Surrogate-model predictions

| Formula | Method | Remark | Result |
|---|---|---|---|
| cubic Fe(110)/cubic TiIr3(111) interface | surrogate r2SCAN+rVV10 | - | work of separation (WoS) 5.2 J/m^2 |
| Zn(0001)/Mo5Si3(101) stack | surrogate r2SCAN+rVV10 | this method has passed no lab check, and failed one on pairs that react | interfacial cleavage energy 2.8 J/m^2 |
| tetragonal NbPd3(112)/tetragonal PdHg(110) interface | surrogate r2SCAN+rVV10 | - | work of separation (WoS) 2.9 J/m^2 |
| cubic BeS(110)/orthorhombic Al2TiO5(010) interface | surrogate r2SCAN+rVV10 | - | work of separation (WoS) 0.6 J/m^2 |
| fcc Th(111)/hexagonal MgTe(10-10) interface | surrogate r2SCAN+rVV10 | this method failed a lab check: work of separation | work of separation (WoS) 1 J/m^2 |
| trigonal Ti3O(0001)/cubic PtSn2(110) interface | surrogate r2SCAN+rVV10 | - | work of separation (WoS) 3.2 J/m^2 |
| cubic GaSb(110)/tetragonal Ba2ZnN2(110) interface | surrogate r2SCAN+rVV10 | - | work of separation (WoS) 1 J/m^2 |
| tetragonal CrO2(100)/trigonal Tm2O2S(01-11) interface | surrogate r2SCAN+rVV10 | this method failed a lab check: work of separation | work of separation (WoS) 1.2 J/m^2 |
| tetragonal NbPd3(112)/tetragonal Hf3Ge2(110) interface | surrogate r2SCAN+rVV10 | - | work of separation (WoS) 4.1 J/m^2 |
| orthorhombic Co2Si(100)/413 MAX phase AlTi4N3(0001) interface | surrogate r2SCAN+rVV10 | - | work of separation (WoS) 5.4 J/m^2 |
| trigonal Ti2O(0001)/zinc-blende AlSb(111)B interface | surrogate r2SCAN+rVV10 | this method failed a lab check: work of separation | work of separation (WoS) 3 J/m^2 |
| I41/amd WB(112) on P4/nmm BiOCl(001) | surrogate r2SCAN+rVV10 | this method failed a lab check: work of separation | work of separation (WoS) 0.6 J/m^2 |
| Pm-3m Ni3Si(111) on I4/mmm ZrH2(112) | surrogate r2SCAN+rVV10 | - | work of separation (WoS) 2.8 J/m^2 |
| I4/mmm NbPd3(101) on C2/m HgCdO2(100) | surrogate r2SCAN+rVV10 | this method failed a lab check: work of separation | work of separation (WoS) 3.8 J/m^2 |
| cubic Ir(110)/hexagonal MoS2(0001) interface | surrogate r2SCAN+rVV10 | this method failed a lab check: work of separation | work of separation (WoS) 2 J/m^2 |
| orthorhombic HfSi2(021)/hexagonal NbN(10-10) interface | surrogate r2SCAN+rVV10 | - | work of separation (WoS) 1.8 J/m^2 |
| trigonal CaZn2As2(10-11)/emplectite BiCuS2(001) interface | surrogate r2SCAN+rVV10 | - | work of separation (WoS) 0.6 J/m^2 |
| orthorhombic AuSn4(001)/hexagonal MnTe(10-10) interface | surrogate r2SCAN+rVV10 | this method failed a lab check: work of separation | work of separation (WoS) 0.7 J/m^2 |
| I41/amd YSi2(001) on Cmcm Pd3Te2(110) | surrogate r2SCAN+rVV10 | - | work of separation (WoS) 2.7 J/m^2 |
| I4/mmm NbPd3(001) on Im-3m Nb(110) | surrogate r2SCAN+rVV10 | - | work of separation (WoS) 5 J/m^2 |
| hexagonal YCu5(10-10)/rhombohedral Ni3C(11-23) interface | surrogate r2SCAN+rVV10 | - | work of separation (WoS) 3.8 J/m^2 |
| orthorhombic PtGe(001)/cubic YIr2(100) interface | surrogate r2SCAN+rVV10 | - | work of separation (WoS) 3.2 J/m^2 |
| monoclinic BaBiO3(10-1)/antifluorite Mg2Si(110) interface | surrogate r2SCAN+rVV10 | - | work of separation (WoS) 3 J/m^2 |
| CoAl(110)/Ta2O5(110) stack | surrogate r2SCAN+rVV10 | this method failed a lab check: a work of adhesion's change between two substrates | interfacial cleavage energy 1.3 J/m^2 |
| Ta(110)/α-silicon nitride-type Si3N4(10−10) stack | surrogate r2SCAN+rVV10 | this method failed its lab check | interfacial cleavage energy 3.4 J/m^2 |
| hexagonal NbSe2(0001)/cubic MgPd(111) interface | surrogate r2SCAN+rVV10 | - | work of separation (WoS) 1.5 J/m^2 |
| Pm-3m ZrRh3(110) on Pmmn Cu3Al(001) | surrogate r2SCAN+rVV10 | - | work of separation (WoS) 3.8 J/m^2 |
| Pm-3m Sc3InN(100) on I4/mmm Rb2CaH4(001) | surrogate r2SCAN+rVV10 | this method failed a lab check: work of separation | work of separation (WoS) 0.7 J/m^2 |
| rhombohedral Y2C(0001)/tetragonal FePt(101) interface | surrogate r2SCAN+rVV10 | - | work of separation (WoS) 3.5 J/m^2 |
| P4/mmm CuAu(110) on P63/mmc PtSb(10-11) | surrogate r2SCAN+rVV10 | - | work of separation (WoS) 2.2 J/m^2 |
| Pm-3m VRh3(100) on Pm-3m PdCu3(110) | surrogate r2SCAN+rVV10 | - | work of separation (WoS) 4.3 J/m^2 |
| cubic YPt3(111)/cubic LaCd(111) interface | surrogate r2SCAN+rVV10 | - | work of separation (WoS) 3.5 J/m^2 |